Machine-learning estimates, not calculations

1. zinc-blende CdTe (F-43m), nearest-neighbour configuration of one Si atom in place of a host Cd atom and substitutional In on the Cd site: ML-HSE06 binding energy (positive if they attract) (In_Cd(+1) + Si_Cd(0) → In_Cd–Si_Cd(+1)) 0.23 eV
2. hexagonal La2O3, S on O's site next to interstitial O: estimated HSE06 binding energy (positive if they attract) (S_O(0) + O_i(-2) → S_O–O_i(-2)) 0.54 eV
3. θ-Al2O3, nearest-neighbor pair of a Fe_i interstitial and a B atom occupying an Al site: surrogate HSE06 reaction energy gain for B_Al(0) + Fe_i(+1) → B_Al–Fe_i(+1) 0.64 eV
4. diamond cubic Si (Fd-3m), nearest-neighbour pair of the Ag-on-Si substitution and the P-on-Si substitution: ML-estimated HSE06 binding energy, neutral complex from neutral partners 1.51 eV
5. InGaZnO4 (P2/m), S on O's site next to a vacancy of Ga, an ordered alloy: surrogate HSE06 fixed-charge binding energy (q = +2) 4.97 eV
6. 4H-SiC, O_Si-Te_Si complex: estimated HSE06 pair binding energy for a Fermi level at the valence band's top -0.8 eV
7. zinc-blende GaAs (F-43m), S on As's site next to Ti on Ga's site: ML-HSE06 binding energy of the pair in charge state 0 0.3 eV
8. α-quartz SiO2, Cu_i interstitial beside an extra, interstitial Cu atom: estimated HSE06 binding energy associated with Cu_i(+1) + Cu_i(+1) → Cu_i–Cu_i(+2) -0.91 eV
9. hexagonal BN, first-neighbour pair formed by the F_i defect and H at an interstitial site: ML-HSE06 binding energy (positive if they attract) (Fermi level at the valence band's top) -0.03 eV
10. wurtzite AlN, nearest-neighbor pair of a Sn_Al substitution and a S_N substitution: ML-estimated HSE06 association energy for S_N(+1) + Sn_Al(+1) → S_N–Sn_Al(+2) -0.8 eV
11. rhombohedral LaAlO3, nearest-neighbour configuration of Lu at a site normally held by Al and one Ta atom in place of a host Al atom: ML-HSE06 binding energy (positive if they attract) (Fermi level at the valence band's top) -0.13 eV
12. wurtzite ZnO, nearest-neighbour configuration of Ag on the Zn sublattice and the Cu_i defect: ML-HSE06 binding energy (positive if they attract) (between neutral defects) 2.36 eV
13. α-quartz GeO2 (P3121), Fe_Ge-P_O complex: ML-estimated HSE06 fixed-charge binding energy (q = +2) 2.69 eV
14. monoclinic HfO2, La at a Hf site paired with a Hf interstitial: surrogate HSE06 stabilization energy of the pair in La_Hf(-1) + Hf_i(+2) → La_Hf–Hf_i(+1) 0.9 eV
15. wurtzite GaN, Ti_Ga-F_i complex: ML-predicted HSE06 complex binding energy for total charge +1 0.54 eV
16. diamond, interstitial lithium beside lithium substituting for carbon: surrogate HSE06 defect-pair binding energy for Li_C(-1) + Li_i(+1) → Li_C–Li_i(0) 3.91 eV
17. Hf0.5Zr0.5O2 in hafnia's polar orthorhombic form, with Hf and Zr in alternate (001) planes, complex of Sc substituting for Zr and a Fe_i interstitial: ML-predicted HSE06 binding energy of the -1 complex 0.17 eV
18. bixbyite In2O3 (Ia-3), complex of the V_O defect and Mo occupying one In site at nearest-neighbour separation: ML-estimated HSE06 defect-pair binding energy for Mo_In(+1) + v_O(+2) → Mo_In–v_O(+3) -0.58 eV
19. zinc-blende GaSb, H at an interstitial site with Y at a site normally held by Ga as its nearest neighbour: estimated HSE06 neutral complex dissociation energy 0.27 eV
20. monoclinic ZrO2, W on Zr's site next to interstitial H: ML-estimated HSE06 defect-pair binding energy for W_Zr(+1) + H_i(+1) → W_Zr–H_i(+2) -0.02 eV
21. beta-Ga2O3, 1NN complex of C occupying one O site with Na substituting for Ga: estimated HSE06 energy released by the reaction C_O(0) + Na_Ga(-2) → C_O–Na_Ga(-2) -0.55 eV
22. β-Si3N4, one H atom in an interstitial position and Zr on the Si sublattice side by side: estimated HSE06 fixed-charge binding energy (q = -1) 0.93 eV
23. bixbyite Y2O3, Fe_Y substitutional defect directly beside a single Y vacancy: ML-estimated HSE06 binding energy (positive if they attract) (Fermi level at the conduction band's bottom) -0.96 eV
24. Ge-I, interstitial O atom with the Bi_Ge substitutional defect as its nearest neighbour: surrogate HSE06 binding energy of the +1 complex 0.01 eV